Machine-learning estimates for materials that may not exist (not first-principles results)

## CsLiTe (Pmma, no. 51)
ML-DFT (r2SCAN) results
modulus of rigidity: 8.6 GPa

## In$_x$Al$_{1-x}$As (x = 0.875)/In$_{0.0625}$Al$_{0.9375}$As$_{0.375}$Sb$_{0.625}$ heterojunction, (001) orientation, at the in-plane lattice constant of InP
ML-HSE06 with spin–orbit coupling results
remark: this method failed a lab check
ΔE$_v$ (In$_{0.875}$Al$_{0.125}$As relative to In$_{0.0625}$Al$_{0.9375}$As$_{0.375}$Sb$_{0.625}$): -0.15 eV

## BaB$_2$SiO$_6$ (C2, no. 5)
ML-DFT (r2SCAN) results
remark: without LO-TO splitting
highest phonon wavenumber at q = 0 (without LO–TO splitting): 1359 cm^-1

## Si$_{0.55}$Sn$_{0.24}$Y$_{0.21}$O$_{1.895}$ glass
ML-r2SCAN+rVV10 results
remark: a learned potential made the glass
tensile modulus: 84 GPa

## Sm$_2$Pd$_5$Cu$_5$ (Cmmm, no. 65)
ML-DFT (r2SCAN) results
ΔE$_f$: -0.50 eV per atom

## Ga2Ni5Pd8Pt12Au3 (Ima2)
ML-hybrid DFT (HSE06) results
estimated band gap E$_g$: 0.00 eV

## Ti$_5$Mn$_4$Ir (P4/mmm, no. 123)
ML-DFT (r2SCAN) results
unscreened plasma frequency: 3.67 eV

## Ta$_{0.54}$Y$_{0.46}$O$_{2.04}$ glass
ML-DFT (r2SCAN) results
remark: a learned potential made the glass
low-frequency dielectric constant: 19.3